Calculated results with some random noise added

Crystal	Symmetry	Case	Method	Binding energy (energy released on pairing) for (Sc_Si–Sc_Si)^0 formed from Sc_Si^0 + Sc_Si^0 [eV]
4H-SiC	P63mc	Sc on Si's site next to Sc on Si's site	approximate HSE	0.21